# Values estimated by a neural network for known or invented materials

Calculations on amorphous Si74Se19Hf7 oxide with ML-r²SCAN (remark: a learned potential made the glass) yield a zero-frequency dielectric constant of 4.9. With ML-r2SCAN with HSE06 band edges, we obtain for the ScIn3/c-BN (001) interface (remark: this method failed a lab check) an n-type Schottky barrier height of 3.0 eV. With an ML model of a learned potential, we obtain for a-Si35Se65 (at.%) a mass per unit volume of 3.0 g/cm3. With ML-r2SCAN+rVV10 with HSE06 band edges, we obtain for fluorite-type PtIn2 (110)/tetragonal Ba3SiO5 (001) (remark: this method failed a lab check) an n-type Schottky barrier height of 3.3 eV. With ML-PBEsol, we obtain for Ga2Ge4Mo9N13 (P-4, No. 81) a resistivity ρ at 300 K of 51 uOhm cm. With ML-r2SCAN on a learned potential's paths, we obtain for diffusion of interstitial aluminum in ZrAl5Si (P4/mmm, No. 123) (path: the easiest) a migration energy barrier of 0.4 eV. Calculations on the (0001) surface of BaPuBr3Cl3 (R-3) (from the bulk band edges) with ML-r2SCAN+U+rVV10 yield a VBM depth below vacuum of 7.6 eV. With ML-r²SCAN, we obtain for Al2CrPuO8 (Cmmm) an electron effective mass m* of 3 m0. Calculations on Ac3Sc6Cu5O10 (P3, No. 143) with ML-r²SCAN yield a K0 of 112 GPa. With ML-r2SCAN+rVV10, we obtain for a-(La2O3)0.382(ZnO)0.473(B2O3)0.145 (remark: a learned potential made the glass) a modulus of elasticity of 76 GPa. Calculations on substitutional nitrogen on the sulfur site (N_S) in CuGaS2 (I-42d, No. 122) with ML-HSE06 (remark: further charges may be stable) yield an acceptor ionization energy (0/-) of 0.5 eV. Calculations on a-Ge26Se23S51 (at.%) with ML-r2SCAN+rVV10 (remark: a learned potential made the glass) yield a density (d) of 3.0 g/cm3. Calculations on manganese vacancy (V_Mn) diffusion in CrMn4 (Pnnm, No. 58) (path: the easiest) with ML-r2SCAN on a learned potential's paths yield a migration energy barrier of 0.7 eV. With ML-r²SCAN, we obtain for amorphous Hf66Ti28Al6 oxide (remark: a learned potential made the glass) a zero-frequency dielectric constant of 21. With ML-r²SCAN, we obtain for crystalline RuTi on top of Al2O3 (remark: a learned potential made the glass; this method failed a lab check) an effective metal work function of 4.1 eV. Calculations on La2MgVO6 (P21/c) with ML-r2SCAN+U yield a shear modulus G of 80 GPa. With ML-r²SCAN, we obtain for ScFe2BSe6 (Pmc21, No. 26) a r2SCAN electronic dielectric constant of 13. Calculations on the (13-41) face of W2Co21Si6 (R3, No. 146) with ML-r²SCAN yield a surface energy σ of 2.5 J/m2. Calculations on CaMgSn2 (P4/mmm, No. 123) with ML-r²SCAN yield a plasma frequency of 7.0 eV. With ML-PBEsol, we obtain for SrCd2 (Imma) a resistivity ρ at 300 K of 29 uOhm cm. Calculations on MgSbF6 (R-3, No. 148) with ML-r²SCAN yield a shear modulus G of 21 GPa. With ML-r²SCAN, we obtain for the (105) surface of Ho2GeSe (I41/amd) a surface energy σ of 0.9 J/m2. Calculations on a-Ga5As29Se66 (at.%) with ML-HSE06 (remark: a learned potential made the glass) yield a predicted band gap Eg excluding band-tail states of 2.1 eV. With ML-r2SCAN+rVV10 with HSE06 band edges, we obtain for the scheelite CaWO4 (001)/cubic Xe (100) interface, lattice match 2 a hole barrier from the film into the substrate of -0.4 eV. Calculations on the (211) face of Mo3Au (Pm-3n, No. 223) with ML-r²SCAN yield a WF of 4.4 eV. With ML-r2SCAN+rVV10 with HSE06 band edges, we obtain for Ga (010) on SrF2 (111) an n-type Schottky barrier height of 3.5 eV. With ML-r²SCAN, we obtain for the Al–Sn exchange defect in La3Al5SnO14 (P321, No. 150) (charge: 0) a defect formation energy E_form of a closely spaced antisite pair of 0.8 eV. With ML-r²SCAN, we obtain for the YB12/AlAs (001) interface an interfacial energy of 1.7 J/m2. Calculations on CaY6ThC10 (Pm, No. 6) with ML-r²SCAN yield a plasma frequency of 2.3 eV. With ML-r2SCAN+U+rVV10, we obtain for CoFe2O3 (R-3, No. 148) a formation energy per atom of -1.3 eV/atom. With ML-r²SCAN, we obtain for MoTeSe (Imm2, No. 44) an average LTC at 300 K excluding isotope scattering, from r2SCAN Boltzmann transport calculations of 17 W m-1 K-1. With ML-r²SCAN, we obtain for the (100) face of Nb4NiSi (P4/mcc, No. 124) a WF of 4.2 eV.